Approximate values from a learned model for known or invented materials.

Li₄BaP₂ (space group R-3m), Li interstitial by ML-DD-RSH-CAM (remark: further charges may be stable) -> transition level above valence band (+1/0) 1.6 eV
B₃AlN₄ (space group Cm), H in an interstitial position by ML-HSE06 hybrid DFT (remark: further charges may be stable) -> transition level above valence band (+1/0) 3.4 eV
Zn₂BeO₃ (space group Imm2), F at the O position by ML-HSE06 hybrid DFT (remark: further charges may be stable) -> transition level above valence band (+1/0) 3.5 eV
La₂Ti₄O₁₁ (space group C2/c), O interstitial by ML-r2SCAN with HSE06 band edges (remark: further charges may be stable) -> transition level above valence band (+1/0) 1.3 eV
Ca₃Lu₂As₄ (space group C2/c), Lu-on-Ca antisite defect by ML-HSE06 hybrid DFT (remark: further charges may be stable) -> transition level above valence band (+1/0) 1.0 eV
HfS₃ (space group P2₁/m), Rh at the S position by ML-r2SCAN+rVV10 with HSE06 band edges (remark: further charges may be stable) -> transition level above valence band (+1/0) 0.9 eV
InAlP₂ (space group P-4m2), Si at the Al position by ML-HSE06 hybrid DFT (remark: further charges may be stable) -> transition level above valence band (+1/0) 2.2 eV
CdTe (space group P6₄22), Cu in an interstitial position by ML-HSE06 hybrid DFT (remark: further charges may be stable) -> transition level above valence band (+1/0) 1.0 eV
MgBeSi₂As₄ (space group I-4), Be-site vacancy by ML-r2SCAN+rVV10 with HSE06 band edges (remark: further charges may be stable) -> transition level above valence band (+1/0) 0.3 eV
GaAlSb₂ (space group P-4m2), Sb-site vacancy by ML-HSE06 hybrid DFT (remark: further charges may be stable) -> transition level above valence band (+1/0) 0.6 eV
Ca2Zr3O8 (space group C2/m), O vacancy by ML-HSE06 hybrid DFT (remark: further charges may be stable) -> transition level above valence band (+1/0) 4.4 eV
Ca₂SnTiSi₂O₁₀ (space group P-1), O-site vacancy by ML-DD-RSH-CAM (remark: further charges may be stable) -> transition level above valence band (+1/0) 5.3 eV
LaOBr (space group P4/nmm), O-site vacancy by ML-r2SCAN+rVV10 with HSE06 band edges (remark: further charges may be stable) -> transition level above valence band (+1/0) 4.0 eV
garnet-type Ca₃Rh₂Ge₃O₁₂, Y at the O position by ML-r2SCAN with HSE06 band edges (remark: further charges may be stable) -> transition level above valence band (+1/0) 2.1 eV
Cs₄Mg₃H₁₀ (space group Cmce), Al at the Mg position by ML-DD-RSH-CAM (remark: further charges may be stable) -> transition level above valence band (+1/0) 4.8 eV
SiB₃PN₃ (space group Fm-3m), P interstitial by ML-HSE06 hybrid DFT (remark: further charges may be stable) -> transition level above valence band (+1/0) 1.3 eV
BaMoO₄ (space group P2₁/c), O-site vacancy by ML-DD-RSH-CAM (remark: further charges may be stable) -> transition level above valence band (+1/0) 5.4 eV
InAl₂N₃ (space group Cc), N interstitial by ML-HSE06 hybrid DFT (remark: further charges may be stable) -> transition level above valence band (+1/0) 2.0 eV
Ge3N4 (space group P63/m), C on N's site by ML-r2SCAN with HSE06 band edges (remark: further charges may be stable) -> transition level above valence band (+1/0) 1.1 eV
SbOF (space group Pnma), Cl at the O position by ML-r2SCAN+rVV10 with HSE06 band edges (remark: further charges may be stable) -> transition level above valence band (+1/0) 2.9 eV
Na5Nd4Si4O16F (space group I-4), Zr on Nd's site by ML-HSE06 hybrid DFT (remark: further charges may be stable; 4f levels left out) -> transition level above valence band (+1/0) 5.4 eV
C₂H₅IN₆PbS (space group P2₁/c), S-site vacancy by ML-r2SCAN with HSE06 band edges (remark: further charges may be stable) -> transition level above valence band (+1/0) 0.6 eV
Al₂SiO₅ (space group Cmcm), H in an interstitial position by ML-r2SCAN with HSE06 band edges (remark: further charges may be stable) -> transition level above valence band (+1/0) 4.9 eV
Bi₂TeO₆ (space group P2₁/c), O interstitial by ML-r2SCAN with HSE06 band edges (remark: further charges may be stable) -> transition level above valence band (+1/0) 1.5 eV